Estimates from a network trained on simulations for possibly hypothetical materials (not calculations)

an ML model of a learned potential predicts that amorphous germanium-arsenic-selenium (33 at.% Ge, 10 at.% As and 57 at.% Se) has a mass per unit volume of 4.31 g/cc. an ML model of a learned potential predicts that amorphous Si22.1Al9.9Sr6.1O55N6.8 has a mass per unit volume of 2.86 g/cc. an ML model of a learned potential predicts that amorphous Al15Ti7.7Si6.6Ta5.6O65.1 has a mass per unit volume of 3.85 g/cc. an ML model of a learned potential gives amorphous Sb92Ta8 oxide a mass per unit volume of 4.62 g/cc. an ML model of a learned potential gives amorphous gadolinium-germanium-selenium (6 at.% Gd, 38 at.% Ge and 56 at.% Se) a mass per unit volume of 4.60 g/cc. an ML model of a learned potential gives amorphous Mg44Si41La15 oxynitride with 15% N a mass per unit volume of 3.53 g/cc. an ML model of a learned potential predicts that amorphous Si31.8Ta2.5Sc1.4O48.8N15.4 has a mass per unit volume of 2.92 g/cc. an ML model of a learned potential gives amorphous arsenic-selenium-sulfur (7 at.% As, 68 at.% Se and 25 at.% S) a mass per unit volume of 3.59 g/cc. an ML model of a learned potential predicts that amorphous Al20.7Si11.3Ti3Sr2.6O62.3 has a mass per unit volume of 2.80 g/cc. an ML model of a learned potential gives amorphous As32Si27Se41 a mass per unit volume of 3.52 g/cc. an ML model of a learned potential predicts that amorphous germanium-silicon-arsenic-sulfur (19 at.% Ge, 17 at.% Si, 3 at.% As and 61 at.% S) has a mass per unit volume of 2.29 g/cc. an ML model of a learned potential gives amorphous Si22.1Sc11La2.5O64.4 a mass per unit volume of 2.96 g/cc. an ML model of a learned potential predicts that amorphous Ge32.1Ta1Ti1.4O57.7N7.9 has a mass per unit volume of 3.58 g/cc. an ML model of a learned potential gives amorphous arsenic-tellurium (23 at.% As and 77 at.% Te) a mass per unit volume of 5.65 g/cc. an ML model of a learned potential predicts that amorphous gallium-germanium-sulfur (18 at.% Ga, 8 at.% Ge and 74 at.% S) has a mass per unit volume of 2.59 g/cc. an ML model of a learned potential predicts that amorphous gallium-germanium-sulfur (9 at.% Ga, 21 at.% Ge and 70 at.% S) has a mass per unit volume of 2.53 g/cc. an ML model of a learned potential predicts that amorphous Ge27Te58Si15 has a mass per unit volume of 4.80 g/cc. an ML model of a learned potential gives amorphous Mg28.1Al11.4Ta4.4O56.1 a mass per unit volume of 3.83 g/cc. an ML model of a learned potential predicts that amorphous germanium-tellurium-sulfur (27 at.% Ge, 12 at.% Te and 61 at.% S) has a mass per unit volume of 2.89 g/cc. an ML model of a learned potential predicts that amorphous Mg54Si46 oxynitride with 7% N has a mass per unit volume of 2.71 g/cc. an ML model of a learned potential predicts that amorphous Si24Y5.5Ti4.8O65.8 has a mass per unit volume of 2.78 g/cc. an ML model of a learned potential gives amorphous Si20Mg8.7La5.3Al3.8O62.3 a mass per unit volume of 3.15 g/cc. an ML model of a learned potential gives amorphous silicon-antimony-tellurium-selenium (12 at.% Si, 26 at.% Sb, 23 at.% Te and 39 at.% Se) a mass per unit volume of 4.72 g/cc. an ML model of a learned potential gives amorphous Se93Al7 oxide a mass per unit volume of 3.65 g/cc. an ML model of a learned potential gives amorphous gallium-sulfur (34 at.% Ga and 66 at.% S) a mass per unit volume of 3.03 g/cc. an ML model of a learned potential gives amorphous Sb49Ga4Te47 a mass per unit volume of 6.02 g/cc. an ML model of a learned potential predicts that amorphous Si25.8Ti11O42.3N20.9 has a mass per unit volume of 2.96 g/cc. an ML model of a learned potential predicts that amorphous Mg57Si43 oxynitride with 20% N has a mass per unit volume of 2.79 g/cc. an ML model of a learned potential predicts that amorphous Mg23.5Si15.8Ti3.4O48.1N9.2 has a mass per unit volume of 2.87 g/cc. an ML model of a learned potential gives amorphous Si20.1Al9Ti3.6Mg3.2O64.1 a mass per unit volume of 2.45 g/cc. an ML model of a learned potential predicts that amorphous La60Ta24Si16 oxide has a mass per unit volume of 6.09 g/cc. an ML model of a learned potential predicts that amorphous Si29.6Ta5.2O50.8N14.3 has a mass per unit volume of 3.27 g/cc.